According to ML-r2SCAN+rVV10, amorphous tantalum hafnium zirconium germanium oxide (Hf/(Ta+Hf+Zr+Ge) = 0.29, Zr/(Ta+Hf+Zr+Ge) = 0.13, Ge/(Ta+Hf+Zr+Ge) = 0.08) (remark: a learned potential made the glass) has a dens. of 7.61 g/cm^3. According to ML-r2SCAN+rVV10 with HSE06 band edges, Cu(111) on TiO2(110) (rutile structure) has a barrier height ΦBn of 0.49 eV. At the ML-r2SCAN+rVV10 with HSE06 band edges level, a film of Al3Sc (111) on LaScO3 (001) shows a barrier height ΦBn of 1.80 eV. At the ML-HSE06 hybrid DFT level, Ba4HgO9Sn2Sr2 [P-3m1, #164] shows a high-frequency dielectric constant of 4.19. According to ML-r2SCAN+rVV10, amorphous Hf-doped SiO2 (7 cation % Hf) (remark: a learned potential made the glass) has a Young's modulus of elasticity of 69 GPa. According to ML-r2SCAN with HSE06 band edges, Ag in an interstitial position (Ag_i) in CaO3Si [P-1, #2] (in the growth that favours it most) (remark: further charges may be stable) has a formation energy (EF = Eg/2) of 2.44 eV. According to ML-r2SCAN meta-GGA, amorphous silicon yttrium titanium tantalum oxide (Y/(Si+Y+Ti+Ta) = 0.27, Ti/(Si+Y+Ti+Ta) = 0.1, Ta/(Si+Y+Ti+Ta) = 0.06) (remark: a learned potential made the glass) has a formation energy per atom of -3.18 eV/atom. According to ML-HSE06+SOC, the AlAs/Hg0.25Zn0.625Mg0.125S0.5Se0.5 heterojunction, coherently strained to (001)-oriented GaAs (remark: this method failed a lab check) has an Ec(second layer) - Ec(first layer) of -0.63 eV. According to ML-r2SCAN meta-GGA, a (112)-oriented Ag6GeSiY4 surface [P-4m2, #115] has a work function of 3.58 eV. According to ML-HSE06+SOC, In0.75Ga0.25As0.4375P0.5625/Al0.5Ga0.5As0.25Sb0.75 on In0.75Al0.25As0.1875P0.8125(001) (remark: this method failed a lab check) has an Ev(first layer) - Ev(second layer) of -0.71 eV. According to ML-r2SCAN+rVV10 with HSE06 band edges, tetragonal CuGaSe2 (110) with a cubic CdF2 (110) overlayer, fit 2 has an Ev(film) - Ev(substrate) of -4.31 eV. According to ML-r2SCAN meta-GGA, C3Nb2Sc [P4/nmm, #129] has an estimated bandgap of 0.00 eV.